Q: What does ML-r2SCAN+rVV10 give for amorphous SiO<sub>2</sub>-GeO<sub>2</sub>-HfO<sub>2</sub>-Ga<sub>2</sub>O<sub>3</sub> (molar ratio 60.7:20.9:13.6:4.7) (remark: a learned potential made the glass)?
A: The formation energy per atom is -2.70 eV per atom.

Q: What does ML-HSE06 on a learned potential's paths give for vacancy-mediated F self-diffusion in DyMoO<sub>4</sub>F (C2/m) (ion charge: -1, path: the easiest)?
A: The E<sub>mig</sub> is 0.89 eV.

Task: estimate the ML model of a dielectric-dependent hybrid + SOC result for BaTiO3/NaSbO3 on SrTiO3(001) (remark: this method failed a lab check).
Answer: valence band step from NaSbO<sub>3</sub> to BaTiO<sub>3</sub> 1.14 eV

Q: What does ML-r2SCAN give for Ir<sub>2</sub>SnP (Pmmn)?
A: The shear modulus μ is 75 GPa.

Task: estimate the ML-r2SCAN result for Ta as a dilute alloying solute in W (Im-3m).
Answer: impurity solution energy relative to its pure element -0.53 eV

Task: estimate the ML-r2SCAN result for VPt<sub>3</sub>/CdTe(110).
Answer: interfacial energy per unit area (γ<sub>int</sub>) 0.92 J m⁻²

Q: What does ML-r2SCAN+rVV10 give for monolayer ZrSe3 on Ag(100)?
A: The unrelaxed work of adhesion is 1.18 J m⁻².

Task: estimate the ML-r2SCAN result for Mn<sub>3</sub>Se<sub>2</sub>S<sub>2</sub> (C2/m).
Answer: bulk elastic modulus 56 GPa

Task: estimate the ML-r2SCAN result for Ni<sub>5</sub>AuZn<sub>4</sub> (P4/mmm) (remark: without LO-TO splitting).
Answer: highest optical phonon frequency at Γ 269 1/cm

Q: What does ML-r2SCAN give for amorphous In<sub>2</sub>O<sub>3</sub>-Ga<sub>2</sub>O<sub>3</sub>-Al<sub>2</sub>O<sub>3</sub> (molar ratio 74:13:13) (remark: a learned potential made the glass)?
A: The static relative permittivity is 14.7.

Task: estimate the ML-r2SCAN+rVV10 result for RbGaH2 (Pnma).
Answer: predicted bandgap energy 1.66 eV

Task: estimate the ML-r2SCAN result for Sc2MnNi3Sn5 (P-42m).
Answer: predicted bandgap energy 0.00 eV

Q: What does ML-r2SCAN give for Zr<sub>3</sub>Cr<sub>8</sub>Ga (P1)?
A: The formation enthalpy is 0.05 eV per atom.

Task: estimate the ML-r2SCAN result for Ag<sub>2</sub>ZnGa<sub>3</sub> (C2/m).
Answer: predicted bandgap energy 0.00 eV

Task: estimate the ML-r2SCAN with HSE06 band edges result for TiCr<sub>2</sub>/GaN(0001) (remark: this method failed a lab check).
Answer: n-type Schottky barrier 0.52 eV

Q: What does ML-r2SCAN give for Sc<sub>4</sub>C<sub>12</sub>NO<sub>17</sub> (Fm-3m)?
A: The formation enthalpy is -1.60 eV per atom.

Q: What does ML-r2SCAN give for Sb(BF<sub>4</sub>)F<sub>4</sub> (P2<sub>1</sub>/c)?
A: The r2SCAN high-frequency relative permittivity is 1.96.

Q: What does ML-r2SCAN+rVV10 give for Al3Sc(111) on Ti-ended CaTiO3(010) (orthorhombic perovskite structure) (remark: this method failed a lab check)?
A: The ideal work of separation is 1.47 J m⁻².

Q: What does ML-r2SCAN give for the (110) surface of Y12Ni6Au (Im-3)?
A: The vacuum work function is 3.29 eV.

Q: What does ML-r2SCAN give for a film of ReY on HfO<sub>2</sub>, interfacial oxygen 4.5 nm⁻² (remark: a learned potential made the glass; this method failed a lab check)?
A: The effective work function (EWF) is 3.36 eV.

Q: What does ML-r2SCAN+rVV10 with HSE06 band edges give for monolayer HfS2 on TaC(100) (remark: this method failed a lab check)?
A: The n-type Schottky barrier is 0.25 eV.

Task: estimate the ML-r2SCAN result for the (100) surface of CeAu2In (Fm-3m).
Answer: vacuum work function 4.22 eV

Q: What does ML-r2SCAN give for HfPd<sub>6</sub>Mo<sub>2</sub> (C2/m)?
A: The free-carrier plasma frequency is 3.63 eV.

Q: What does ML-r2SCAN give for a film of crystalline IrNb on HfO<sub>2</sub>, interfacial oxygen 4.5 nm⁻² (remark: a learned potential made the glass; this method failed a lab check)?
A: The effective work function (EWF) is 4.50 eV.